Machine-learning estimates, not calculations

Formula, Symmetry, Case, Theory, Remark, Result
monoclinic ZrO2, -, nearest-neighbor pair of a Cu atom at an interstitial site and substitutional Ca on the Zr sublattice, ML-predicted HSE06, shallow levels aren't counted, transition level above valence band (-1/-3) 4.93 eV
polar orthorhombic HfO2, Pca21, complex of Lu occupying one Hf site and La substituting for Hf at nearest-neighbour separation, ML-estimated HSE06, shallow levels aren't counted, thermodynamic +1/0 level above the valence band 0.65 eV
SiC, F-43m, "N interstitial carrying total charge +3, 3C", ML-HSE06, -, rate-limiting migration barrier 2.63 eV
2H-WS2, P63/mmc, Br_S substitutional defect adjacent to Be on the W sublattice, estimated HSE06, -, association energy for Be_W(-3) + Br_S(+1) → Be_W–Br_S(-2) 1.86 eV
rutile SnO2, -, Sb_Sn + V_Sn complex in charge state -3, estimated HSE06, -, migration barrier 3.25 eV
LiTaO3, -, "N_O + V_O complex [+3], rhombohedral", surrogate r2SCAN, -, long-range migration barrier 1.67 eV
bcc W, -, S substituting W and migrating via a W vacancy, ML-estimated r2SCAN, -, migration barrier 1.87 eV
hexagonal GaN, -, antimony on the gallium site next to a Mn_i interstitial, ML-predicted HSE06, shallow levels aren't counted, ε(+1/0) above the valence band maximum 3.14 eV
zinc-blende SiGe, F-43m, "single P atom replacing Ge and one Cu atom in an interstitial position side by side, an ordered alloy", ML-estimated HSE06, shallow levels aren't counted, energy of the +2/0 transition below the conduction band bottom 0.6 eV
β-Ga2O3, -, vacant gallium site paired with a lithium interstitial, estimated HSE06, -, fixed-charge binding energy (q = -2) 2.84 eV
germanium, -, P on Ge moving with a neighbouring V_Ge in charge state +1, ML-predicted HSE06, -, energy barrier for diffusion (excluding formation) 1.55 eV
zinc-blende GaP, -, Cd on the Ga site next to Lu in place of one Ga atom, ML-predicted HSE06, -, charge-neutral pair binding energy 0.12 eV
GaSb-I, -, vacancy on the Ga sublattice adjacent to substitutional Y on the Ga site, surrogate HSE06, -, binding energy of the neutral pair 0.42 eV
rock-salt MgO, -, Be on interstitial sites in charge state 0, ML-predicted r2SCAN, -, migration barrier 1.78 eV
zinc-blende GaAs, -, Ge on Ga's site next to Lu on Ga's site, ML-estimated HSE06, -, binding energy with pair and constituents neutral 0.02 eV
bixbyite Sc2O3, -, B_Sc-N_i complex, estimated HSE06, -, "complex binding energy, B_Sc(0) + N_i(-2) → B_Sc–N_i(-2) 1.51 eV"
wurtzite AlN, -, Ti_Al-Be_i complex, ML-predicted HSE06, -, binding energy (positive if they attract) (Fermi level at mid-gap) -0.35 eV
HfZrO4, Pc, "Ca_Hf substitutional defect next to one C atom in place of a host Zr atom, an ordered alloy", ML-estimated HSE06, shallow levels aren't counted, -2/-4 ionization level above the VBM 4.7 eV
α-Al2O3, R-3c, As on Al's site next to Re on Al's site, ML-predicted HSE06, -, energy released by the reaction As_Al(-2) + Re_Al(-2) → As_Al–Re_Al(-4) 0.17 eV
"zircon, ZrSiO4", -, Re-on-Si substitution next to C at a site normally held by O, ML-estimated HSE06, -, defect-pair binding energy for C_O(+4) + Re_Si(+2) → C_O–Re_Si(+6) -1.12 eV
wurtzite ZnO, P63mc, nearest-neighbour configuration of Ba at a site normally held by Zn and a single Y atom replacing Zn, ML-estimated HSE06, -, binding energy (attraction positive) for Ba_Zn(0) + Y_Zn(+1) → Ba_Zn–Y_Zn(+1) 0.03 eV
argutite (GeO2), -, F_O substitution next to interstitial copper, surrogate HSE06, shallow levels aren't counted, energy of the +2/+1 transition above the valence band top 3.22 eV
InGaZnO4, P2/m, "N on O's site next to Sc on Ga's site, an ordered alloy", estimated HSE06, shallow levels aren't counted, +5/+4 level below the conduction band minimum 2.74 eV
diamond, -, interstitial C beside Cl replacing a C atom, ML-HSE06, -, binding energy when E_F lies at the valence band's top 1.4 eV